Formula	Symmetry	Method	Modulus of elasticity in tension [GPa]
GdNiO3	Pm-3m	ML-r2SCAN+U	250
PtNiPdIn	R-3m	ML-r2SCAN	139
Bi6H3Pb12O	P-62c	ML-r2SCAN+rVV10	28
Nd2CdTiO6	P2_1/c	ML-r2SCAN+rVV10	176
pyrochlore Sn2La2O7	-	ML-r2SCAN+rVV10	226
K4HfMn2Cu2Cl14	P2/m	ML-r2SCAN	31
LaAuTe4	P2/m	ML-r2SCAN+rVV10	40
Al3In2Bi3Se12	R3c	ML-r2SCAN+rVV10	41